Approximate values: calculated results with some random noise added.

Our approximate r²SCAN+rVV10 with HSE06 band edges estimate of the conduction offset (film less substrate) for tetragonal BaAu2O4(112) deposited on cubic strontium selenide (100) is -0.81 eV.
In this work, the conduction offset (film less substrate) for cubic barium telluride (100) deposited on spinel zinc thioaluminate (100) at the approximate r²SCAN+rVV10 with HSE06 band edges level is about 0.58 eV.
We consider orthorhombic tetraindium tritelluride (010) deposited on monoclinic lithium orthotantalate (001), for which the approximate r²SCAN+rVV10 with HSE06 band edges conduction offset (film less substrate) is about -1.61 eV.
The value we adopt for the approximate r²SCAN+rVV10 with HSE06 band edges conduction offset (film less substrate) of cubic gadolinium oxide (110) deposited on zinc-blende zinc telluride (110) (remark: 4f levels left out) is 2.39 eV.
For the conduction offset (film less substrate) of cubic dysprosium oxide (110) deposited on cubic SiGe(110) (remark: 4f levels left out), approximate r²SCAN+rVV10 with HSE06 band edges yields 0.70 eV.
Estimated conduction offset (film less substrate) for F-43m BN(110) on I-42d CuGaS2(110) (approximate r²SCAN+rVV10 with HSE06 band edges): about 1.6 eV.
We consider cubic silicon(100) deposited on trigonal samarium oxysulfide (01-11) (remark: 4f levels left out), for which the approximate r²SCAN+rVV10 with HSE06 band edges conduction offset (film less substrate) is -0.9 eV.
Evaluating the conduction offset (film less substrate) for Pnma MoO3(100) on Pm-3m Mg3NF3(100) with approximate r²SCAN+rVV10 with HSE06 band edges gives about -3.50 eV.
For orthorhombic YCuS2(001) deposited on tetragonal barium trisulfide (101), the conduction offset (film less substrate) at the approximate r²SCAN+rVV10 with HSE06 band edges level of theory is -0.73 eV.
